Estimated by a model fitted to DFT

Cmcm FeAl6(111) deposited on Pm-3m ZrRu(100)
functional: surrogate r2SCAN+rVV10
separation work: 4.88 J/m²

Al(111)/Ta-ended tungsten carbide-type TaN(10−12) interface
functional: surrogate r2SCAN+rVV10
remark: this method has passed no lab check, and failed one on pairs that react
ideal work of separation (W_sep): 3.34 J/m²

Cmcm Ca3VN3(001) deposited on Cmc21 Bi2GeO5(110)
functional: surrogate r2SCAN+rVV10
separation work: 1.82 J/m²

Zr(0001)/Ti2N(110) interface
functional: surrogate r2SCAN+rVV10
remark: this method has passed no lab check, and failed one on pairs that react
ideal work of separation (W_sep): 3.52 J/m²

P-6m2 MoP(10-11) deposited on Fm-3m HfC(100)
functional: surrogate r2SCAN+rVV10
separation work: 2.61 J/m²

I4/mmm In(110) on Pnma TiSi(210)
functional: surrogate r2SCAN+rVV10
separation work: 1.44 J/m²

P63/mmc Cd(0001) deposited on P4/nmm ZrSiSe(001)
functional: surrogate r2SCAN+rVV10
separation work: 0.52 J/m²

R-3m Bi(0001) deposited on P21/m PbTi3O7(001)
functional: surrogate r2SCAN+rVV10
remark: this method failed a lab check: work of separation
separation work: 0.43 J/m²

I4/mmm Pt2Si(100) on P21/m In6S7(001)
functional: surrogate r2SCAN+rVV10
remark: this method failed a lab check: work of separation
separation work: 1.34 J/m²

Fd-3m MgCu2(110) on Pm-3m TiRu(110)
functional: surrogate r2SCAN+rVV10
separation work: 3.49 J/m²

Fd-3m Co3O4(100) deposited on P-4m2 AlInAs2(001) [zincblende (100)]
functional: surrogate r2SCAN+rVV10
separation work: 2.05 J/m²

Cmcm CaTi2O4(001) deposited on Pm-3n V3Sb(100)
functional: surrogate r2SCAN+rVV10
separation work: 2.33 J/m²

P63/mcm Hf5Ge3(10-10) deposited on P63/mmc Sm(0001)
functional: surrogate r2SCAN+rVV10
separation work: 2.9 J/m²

P21/c Co2Al9(101) on P-3m1 TiSe2(0001)
functional: surrogate r2SCAN+rVV10
separation work: 1.46 J/m²

P-1 CaGe2O5(100) on F-43m AlP(110)
functional: surrogate r2SCAN+rVV10
separation work: 0.89 J/m²

Fm-3m LaBi(100) deposited on Fm-3m Rb2Se(111)
functional: surrogate r2SCAN+rVV10
remark: this method failed a lab check: work of separation
separation work: 0.28 J/m²

Fm-3m Tl2PtCl6(111) deposited on P63/mmc MoSe2(0001)
functional: surrogate r2SCAN+rVV10
separation work: 0.35 J/m²

Pm-3n Mo3Si(100) on Fm-3m SrTe(100)
functional: surrogate r2SCAN+rVV10
remark: this method failed a lab check: work of separation
separation work: 1.4 J/m²

Fm-3m NdS(100) on Fm-3m Co2MnGa(110)
functional: surrogate r2SCAN+rVV10
separation work: 1.88 J/m²

Fm-3m ScB12(110) deposited on I-42d CuGaS2(110)
functional: surrogate r2SCAN+rVV10
remark: this method failed a lab check: work of separation
separation work: 2.15 J/m²

Fd-3m YRh2(111) deposited on I4/mcm Hf2Ge(112)
functional: surrogate r2SCAN+rVV10
separation work: 4.65 J/m²

P4/nmm SnO(001) on Pm-3m K3OI(100)
functional: surrogate r2SCAN+rVV10
separation work: 0.44 J/m²

F-43m AlP(110) deposited on P4/nmm LiOH(001)
functional: surrogate r2SCAN+rVV10
separation work: 0.22 J/m²

Fd-3m ZnAl2O4(110) deposited on Fm-3m Mg2Sn(110)
functional: surrogate r2SCAN+rVV10
separation work: 1.28 J/m²